Task: estimate the ML-r2SCAN+rVV10 result for triclinic Li2Mg3Zn2Ag3F15 in P-1, triclinic.
Answer: predicted E_g 2.62 eV

Q: What does ML-DFT (r2SCAN) give for crystalline ReTl deposited on ZrO2 (remark: a learned potential made the glass)?
A: The W_sep (unrelaxed) is 0.67 J m⁻².

Q: What does ML-hybrid DFT (HSE06) give for tetragonal K2Sr8Te9 in P4/nmm, tetragonal?
A: The predicted E_g is 2.20 eV.

Task: estimate the ML-HSE06 on a learned potential's paths result for diffusion of interstitial selenium in orthorhombic Ca2CdTeSe2 in Cmc21, orthorhombic (path: the easiest).
Answer: migration barrier 0.47 eV

Q: What does ML-r2SCAN+rVV10 give for monoclinic CsSrZnI5 in C2/c, monoclinic?
A: The E_f is -1.44 eV per atom.

Task: estimate the ML-r2SCAN with HSE06 band edges result for Mg2Cu on diamond(110) (remark: this method failed a lab check).
Answer: electron injection barrier 4.18 eV

Task: estimate the ML-hybrid DFT (HSE06) result for CaV2O5 in Pmmn.
Answer: ε_∞ 3.75

Q: What does ML-HSE06 with spin–orbit coupling give for GaSb0.5As0.5/Ga0.875In0.125As (substrate: InP(001)) (remark: this method failed a lab check)?
A: The valence band step from the second layer to the first layer is 0.24 eV.